Surrogate-model predictions

crystal & space group & system & functional & remark & result \\
\hline
monoclinic HfO2 & P21/c & Si on the O site paired with interstitial K & estimated HSE06 & shallow levels aren't counted & ε(+5/+3) − E_V 2.46 eV \\
wurtzite GaN & P63mc & one Lu atom in place of a host Ga atom with the P-on-N substitution as its nearest neighbour & estimated HSE06 & shallow levels aren't counted & position of the +4/+1 level above the VBM 0.11 eV \\
fluorite CaF2 & - & one P atom in place of a host Ca atom and La occupying one Ca site side by side & estimated HSE06 & shallow levels aren't counted & -2/-3 charge-state transition energy above the VBM 9.04 eV \\
α-quartz SiO2 & P3221 & nearest-neighbor pair of a Cr atom at an interstitial site and Sn in place of one Si atom & surrogate HSE06 & shallow levels aren't counted & (0/-1) level measured from the valence band maximum 6.7 eV \\
β-Si3N4 & - & interstitial Mn atom next to a single Ag atom replacing Si & ML-estimated HSE06 & shallow levels aren't counted & transition level for +2/+1 relative to the VBM 0.68 eV \\
HfZrO4 & Pc & nearest-neighbour configuration of the N-on-O substitution and substitutional Li on the Hf site, an ordered alloy & ML-estimated HSE06 & shallow levels aren't counted & thermodynamic charge transition level (+4/+2) from the valence band 1.31 eV \\
silicon & - & As-on-Si substitution next to an extra Na atom between lattice sites & estimated HSE06 & shallow levels aren't counted & +2/0 level, VBM-referenced 0.87 eV \\
α-quartz GeO2 & P3121 & B_Ge-Cu_i complex & ML-HSE06 & shallow levels aren't counted & (0/-2) level measured from the valence band maximum 5.35 eV \\
wurtzite AlN & P63mc & substitutional Ca on the Al sublattice next to a Fe_i interstitial & ML-estimated HSE06 & shallow levels aren't counted & ε(+1/0) − E_V 1.88 eV \\
cubic diamond (C) & - & interstitial lithium beside germanium in place of one carbon atom & ML-HSE06 & shallow levels aren't counted & E(0/-1) − E_VBM 4.25 eV \\
orthorhombic Si2N2O & - & complex of substitutional chlorine on the nitrogen sublattice and phosphorus replacing an oxygen atom & estimated HSE06 & shallow levels aren't counted & ε(+1/-1) − E_V 4.29 eV \\
monoclinic Ga2O3 & - & interstitial Cl atom and one Li atom in place of a host Ga atom side by side & ML-estimated HSE06 & shallow levels aren't counted & 0/-1 ionization level above the VBM 1.48 eV \\
rhombohedral LaAlO3 & - & As on La's site next to Ga on Al's site & ML-predicted HSE06 & shallow levels aren't counted & transition level for +3/+2 relative to the VBM 0.1 eV \\
crystalline InGaZnO4, with Ga and Zn ordered in rows & - & B on the In site next to Sn in place of one Ga atom & ML-predicted HSE06 & shallow levels aren't counted & thermodynamic charge transition level (+2/+1) from the valence band 0.02 eV \\
θ-Al2O3 & C2/m & Mn on Al's site next to Zr on Al's site & estimated HSE06 & shallow levels aren't counted & transition level for +2/+1 relative to the VBM 1.28 eV \\
monoclinic ZrO2 & P21/c & W on Zr's site next to Y on Zr's site & ML-predicted HSE06 & shallow levels aren't counted & 0/-1 charge-state transition energy above the VBM 3.74 eV \\
4H-SiC & - & substitutional iron on the silicon sublattice beside carbon in place of one silicon atom & ML-predicted HSE06 & shallow levels aren't counted & transition level above valence band (+1/0) 0.44 eV \\
zinc-blende BAs & - & N on As's site next to interstitial Be & surrogate HSE06 & shallow levels aren't counted & transition level for 0/-1 relative to the VBM 1.61 eV \\
tetragonal rutile SnO2 & - & complex of C at an O site and a Cu atom at an interstitial site & surrogate HSE06 & shallow levels aren't counted & ε(+7/+5) referenced to the valence band edge 0.6 eV \\
wurtzite ZnO & P63mc & nearest-neighbour configuration of Ni at an interstitial site and a single C interstitial & ML-estimated HSE06 & shallow levels aren't counted & +2/+1 level, VBM-referenced 1.24 eV \\
molybdenite (MoS2) & P63/mmc & 1NN complex of the Ba-on-Mo substitution with La at a site normally held by Mo & ML-predicted HSE06 & shallow levels aren't counted & transition level above valence band (+1/0) 0.3 eV \\
bixbyite In2O3 & - & Li_In substitution paired with a Mg atom occupying an In site & ML-predicted HSE06 & shallow levels aren't counted & transition level above valence band (+1/0) 0.61 eV \\
BN & F-43m & Sn-on-B substitution adjacent to F on the N sublattice & ML-estimated HSE06 & shallow levels aren't counted & +1/-1 ionization level above the VBM 4.41 eV \\
diamond-cubic Ge & - & vacancy on the Ge site paired with a N atom at an interstitial site & ML-estimated HSE06 & shallow levels aren't counted & 0/-1 level relative to the VBM 0.19 eV \\